Machine-learning estimates, not calculations

Q: What does ML-r²SCAN+rVV10 give for Pm-3m Ni3Si(110) on Fd-3m ZnAl2S4(110) (remark: this method failed a lab check: work of separation)?
A: The ideal work of separation (W_sep) is 2.1 J/m².

Q: What does ML-r²SCAN+rVV10 give for hexagonal TaSi2(0001) on rhombohedral Bi2Se3(0001) (remark: this method failed a lab check: work of separation)?
A: The ideal work of separation (W_sep) is 0.87 J/m².

Task: estimate the ML-r²SCAN+rVV10 result for hexagonal TaSi2(0001) on hexagonal Sr(0001).
Answer: ideal work of separation (W_sep) 1.97 J/m²

Task: estimate the ML-r²SCAN+rVV10 result for tetragonal SrS2(100) on trigonal CaZn2As2(10-11).
Answer: ideal work of separation (W_sep) 0.66 J/m²